These calculated values have been blurred a little, so none is exact

## m-HfO2, N atom at an interstitial site
approximate HSE06 results
remark: N_i can rearrange into a lower defect
transition level above valence band (+3/+2): 1.04 eV